Machine-learning estimates, not calculations

- 4H-SiC [P63mc], As on C's site next to Au on Si's site: ML-hybrid DFT (HSE06) association energy for p-type limit, EF = Ev (positive = bound) 0.54 eV
- monoclinic HfO2, Li interstitial complexed with Mn substituting for Hf: ML-predicted hybrid DFT (HSE06) association energy for Mn_Hf[+2] + Li_i[+1] → (Mn_Hf-Li_i)[+3] (positive = bound) -0.07 eV